None of the values below was calculated or measured; each is a machine-learned estimate of what the named method would yield. Some random noise has been added.

The ML-r2SCAN functional places the bulk-to-interface transfer energy (dopant energy at the best interface site minus that in the semiconductor) for the amorphous Ga2O3/Si(001) heterointerface hosting an extra Na atom between lattice sites (remark: an idealized interface; a learned potential made the glass) at -3.5 eV.
For the interfacial segregation energy for Gd3Si5 on Si(110) with a single Be atom replacing Si at the interface (remark: an idealized interface), the ML-r2SCAN value is -1.9 eV.
The interfacial segregation energy (energy at the preferred interface site, taking the semiconductor interior as zero) for interstitial Au sitting between the NiGa film and the Si(111) surface (remark: an idealized interface), according to ML-r2SCAN, is about -2.3 eV.
Applied to Te on the Si sublattice at the interface between Hf2Au and SiGe(110) (remark: an idealized interface), ML-r2SCAN gives the interface segregation energy (lowest-energy interface site minus semiconductor bulk site) as about -3.13 eV.
The short answer is that the ML-r2SCAN segregation energy (energy change on moving the dopant from inside the semiconductor to its most stable interface site) for substitutional As on the Ge site at the boundary between Ge(111) and a film of Er5Si3 (Mn5Si3 type) (remark: an idealized interface) is -2.1 eV.
Checked the ML-r2SCAN segregation energy (negative when the best interface site is more stable than a site inside the semiconductor) for an interface between Hf and Si(001) containing Sc at an interstitial site (remark: an idealized interface) and got -1.8 eV.
Within the ML-r2SCAN approximation, the dopant segregation energy (best interface site relative to the semiconductor interior, negative if the interface is preferred) for the V2B3 (relaxed from COD 1510956)/Si(001) heterointerface hosting Sb on the Si sublattice (remark: an idealized interface) takes the value about -1.3 eV.
For an interface between NbPtSi and Ge(001) containing substitutional Sb on the Ge site (remark: an idealized interface), we find the ML-r2SCAN interfacial segregation energy to be -1.1 eV.
Here the bulk-to-interface transfer energy (dopant energy at the best interface site minus that in the semiconductor) for an extra Mo atom between lattice sites where Sn meets Ge(111) (remark: an idealized interface) is given by ML-r2SCAN as -1.3 eV.
The entry for interstitial Mo at the interface between ZrAs and Si(111) (remark: an idealized interface) records the ML-r2SCAN interface segregation energy (referenced to the dopant inside the semiconductor, negative if the best interface site attracts it) as -1.3 eV.
The ML-r2SCAN functional places the segregation energy (negative when the best interface site is more stable than a site inside the semiconductor) for one Mo atom in an interstitial position in the interfacial region of EuSi2/SiGe(001) (remark: an idealized interface) at about -2.1 eV.
For an interstitial Mn atom at the interface of Pt on Si(111) (remark: an idealized interface), ML-r2SCAN gives the dopant segregation energy as -1.7 eV.
As for P on the Si sublattice at the interface between ScSn2 and Si(110) (remark: an idealized interface), the minimum segregation energy (interface minus semiconductor interior, at the most favourable site) with ML-r2SCAN comes out at -0.9 eV.
The ML-r2SCAN segregation energy for the Al_Ge substitutional defect at the boundary between Ge(001) and a film of amorphous SiO2 (remark: an idealized interface; a learned potential made the glass) is -2.2 eV.
Within ML-r2SCAN, the dopant segregation energy (best interface site relative to the semiconductor interior, negative if the interface is preferred) for a single Zr interstitial at the boundary between SiGe(001) and a film of amorphous Al0.9Mg0.1O1.45 (remark: an idealized interface; a learned potential made the glass) comes to -3.6 eV.
Result for substitutional Te sitting between the amorphous Lu2O3 film and the Ge(001) surface (remark: an idealized interface; a learned potential made the glass), ML-r2SCAN level, dopant segregation energy: -0.4 eV.
For an interstitial Zn atom at the interface of amorphous Lu2O3 on Ge(001) (remark: an idealized interface; a learned potential made the glass), the ML-r2SCAN segregation energy is -1.6 eV.
